Estimates for ideal, clean interfaces

{"formula": "R-3c Fe2O3(01-12) on I-42d AgGaTe2(110)", "xc": "ML-estimated r2SCAN+rVV10", "interface separation energy [J/m^2]": 0.42}
{"formula": "trichromium silicide (111) on top of YbIn(111)", "xc": "ML-estimated r2SCAN+rVV10", "interface separation energy [J/m^2]": 2.94}
{"formula": "Pm-3m Ni3Si(100) on P21/m TaSe3(10-2)", "xc": "ML-estimated r2SCAN+rVV10", "interface separation energy [J/m^2]": 2.36}
{"formula": "tantalum ditelluride (20-1) on top of manganese antimonide (10-10)", "xc": "ML-estimated r2SCAN+rVV10", "interface separation energy [J/m^2]": 0.48}
{"formula": "P63/mmc Ti3Al(0001) on P-6m2 WN(10-10)", "xc": "ML-estimated r2SCAN+rVV10", "interface separation energy [J/m^2]": 3.95}
{"formula": "PrCd(111) on top of YbPd(111)", "xc": "ML-estimated r2SCAN+rVV10", "interface separation energy [J/m^2]": 2.56}
{"formula": "V3Sn(100) on top of cadmium oxide (100)", "xc": "ML-estimated r2SCAN+rVV10", "remark": "this method failed a lab check: work of separation", "interface separation energy [J/m^2]": 2.48}
{"formula": "V3Sb(110) on top of Mo3Te4(11-20)", "xc": "ML-estimated r2SCAN+rVV10", "interface separation energy [J/m^2]": 2.97}
{"formula": "potassium zinc fluoride (110) on top of ScAlN2(110) [wurtzite (10-10)]", "xc": "ML-estimated r2SCAN+rVV10", "interface separation energy [J/m^2]": 1.53}
{"formula": "niobium disilicide (10-11) on top of barium disilicate (100)", "xc": "ML-estimated r2SCAN+rVV10", "remark": "this method failed a lab check: work of separation", "interface separation energy [J/m^2]": 0.6}
{"formula": "scandium trialuminide (110) on top of rhodium trifluoride (10-14)", "xc": "ML-estimated r2SCAN+rVV10", "remark": "this method failed a lab check: work of separation", "interface separation energy [J/m^2]": 4.64}
{"formula": "Cr5B3(101) on top of gallium phosphide (100)", "xc": "ML-estimated r2SCAN+rVV10", "remark": "this method failed a lab check: work of separation", "interface separation energy [J/m^2]": 3.72}
{"formula": "iron platinum (001) on top of nickel antimonide (10-11)", "xc": "ML-estimated r2SCAN+rVV10", "interface separation energy [J/m^2]": 3.49}
{"formula": "Pbcn FeAl3Si2(100) on I41/amd YPO4(110)", "xc": "ML-estimated r2SCAN+rVV10", "remark": "this method failed a lab check: work of separation", "interface separation energy [J/m^2]": 0.91}
{"formula": "iridium oxide (110) on top of rubidium iodate (11-20)", "xc": "ML-estimated r2SCAN+rVV10", "remark": "this method failed a lab check: work of separation", "interface separation energy [J/m^2]": 1.86}